# Values estimated by a neural network

ML-DFT-r2SCAN run on tetragonal Se1 Zr1 (P4/nmm) finished: zero-point vibrational energy = 28 meV atom⁻¹